Machine-learning estimates, not calculations

According to ML-predicted HSE06, the complex formed by the oxygen self-interstitial and yttrium at the hafnium position (O(i)–Y(Hf)) in monoclinic HfO2 has a pair binding energy (Y(Hf)′ + O(i)• → (Y(Hf)–O(i))×, > 0 is attractive) of 0.64 eV.